Machine-learning estimates, not calculations

compound  space group  system  method  remark  result
4H-SiC  -  Ge_C-Ag_C  ML-estimated hybrid DFT (HSE06)  shallow levels aren't counted  ε(+/2+) − Ev 0.34 eV
c-Si  -  Naᵢ-V_Si  ML-hybrid DFT (HSE06)  shallow levels aren't counted  ε(2-/-) − Ev 1 eV
monoclinic HfO₂  #14  W_Hf-Nb_Hf  ML-predicted hybrid DFT (HSE06)  shallow levels aren't counted  ε(2+/3+) − Ev 2.67 eV
bixbyite In2O3  Ia-3  Sb on In's site next to Te on O's site  estimated hybrid DFT (HSE06)  shallow levels aren't counted  ε(6+/8+) − Ev 0.24 eV
α-Al₂O₃  -  Hᵢ-Ta_Al  ML-estimated hybrid DFT (HSE06)  shallow levels aren't counted  ε(0/+) − Ev 5.14 eV